Machine-learning estimates, not calculations

Formula	Space group	System	Theory	Remark	Result
ZrO2	P42/nmc	Ge migration by the interstitial mechanism, tetragonal, charge +4	ML-predicted r2SCAN	-	rate-limiting migration barrier 2.44 eV
CuAu-I ordered InGaAs2	P-4m2	Se_As substitution next to interstitial K, an ordered alloy	ML-estimated HSE06	-	energy released by the reaction Se_As(+1) + K_i(+1) → Se_As–K_i(+2) -0.34 eV
bixbyite In2O3	Ia-3	1NN complex of P substituting for O with W on the In sublattice	surrogate HSE06	-	binding energy (positive if they attract) (Fermi level at mid-gap) -0.61 eV
monoclinic HfO2	P21/c	P atom occupying an O site next to W replacing a Hf atom	ML-HSE06	-	energy lowering upon pairing, P_O(-1) + W_Hf(-1) → P_O–W_Hf(-2) 0.65 eV
rutile TiO2	-	1NN complex of In substituting for Ti with the Sb-on-Ti substitution	estimated HSE06	shallow levels aren't counted	ε(+1/0) referenced to the valence band edge 0.28 eV
cubic BN	-	C on B's site next to Sb on B's site	estimated HSE06	shallow levels aren't counted	+3/+1 level relative to the VBM 2.86 eV
4H-SiC	-	P-on-C substitution and Sb substituting for C on neighbouring sites	ML-estimated HSE06	-	binding energy when E_F lies at the conduction band's bottom -0.32 eV
quartz-type GeO2	-	interstitial Co next to interstitial Cu	surrogate HSE06	-	complex binding energy for total charge +2 -0.4 eV
α-Al2O3	-	nearest-neighbor pair of an oxygen atom at an interstitial site and substitutional zinc on the aluminum sublattice	surrogate HSE06	-	energy gain upon Zn_Al(-1) + O_i(+1) → Zn_Al–O_i(0) 0.95 eV
alpha-SnO	-	nearest-neighbor pair of interstitial C and substitutional K on the Sn sublattice	surrogate HSE06	-	binding energy evaluated at the valence band's top 0.89 eV
α-quartz SiO2	-	single H interstitial adjacent to Be at a site normally held by Si	ML-predicted HSE06	shallow levels aren't counted	thermodynamic +1/0 level above the valence band 0.83 eV
cubic AlAs	-	Ag_Al substitutional defect and Si at a site normally held by Al side by side	ML-HSE06	-	binding energy, neutral complex from neutral partners 2.05 eV
β-Si3N4	-	single O atom replacing N immediately neighbouring substitutional As on the Si site	estimated HSE06	shallow levels aren't counted	thermodynamic 0/-2 level above the valence band 4.44 eV
HfZrO4	Pc	As occupying one O site and K on the Zr sublattice on neighbouring sites, an ordered alloy	ML-predicted HSE06	shallow levels aren't counted	energy of the 0/-2 transition below the conduction band bottom 2.76 eV
sphalerite (ZnS)	-	Cl_S-Re_Zn pair	ML-predicted HSE06	shallow levels aren't counted	+1/0 ionization level above the VBM 2.39 eV
SiGe, ordered as zinc blende (the real alloy is random)	-	Be_Ge-V_Ge complex	ML-estimated HSE06	-	binding energy (positive if they attract) (Be_Ge(-2) + v_Ge(0) + 2 h⁺ → Be_Ge–v_Ge(0)) 0.87 eV